The (11-1) facet of Rb3BAs2 [C2/c, no. 15] was studied in ML-r2SCAN, where its ionization energy equals 3.00 eV.
Within ML-r2SCAN, the (0001) surface of Mg3B14C6N8 [P-3] is found to have an ionization energy of 4.64 eV.
Within ML-r2SCAN, the (101) surface of Al6TeO12 [P-1] is found to have an ionization energy of 7.61 eV.
Within ML-r²SCAN+rVV10, the (100) facet of Er2TeS2 [Pnma, no. 62] (remark: 4f levels left out) is found to have an ionization energy of 5.63 eV.
Within ML-r2SCAN, the (11-26) facet of Be2(BO3)I [R-3c, no. 167] is found to have an ionization energy of 6.13 eV.
Within ML-r2SCAN, the (20-1) surface of Na4Nb2O7 [C2/m] is found to have an ionization energy of 5.43 eV.
Within ML-r2SCAN, the (110) facet of calcium pyroarsenate (Ca2As2O7) [C2/m, no. 12] is found to have an ionization energy of 6.83 eV.
Within ML-r2SCAN, the (010) facet of Al2SiO5 [Pnma, no. 62] is found to have an ionization energy of 8.19 eV.
Within ML-r²SCAN+rVV10, the (10-1) facet of NaSbBr4 [P2/m, no. 10] is found to have an ionization energy of 6.50 eV.
Within ML-r2SCAN, the (100) facet of MgSb2Te4 [I-42d, no. 122] is found to have an ionization energy of 5.09 eV.
The (101) facet of vimsite (calcium metaborate dihydrate) was studied in ML-r2SCAN, where its ionization energy equals 6.38 eV.
The (10-10) facet of CsTlO2 [P63/mmc, no. 194] was studied in ML-r2SCAN, where its ionization energy equals 3.69 eV.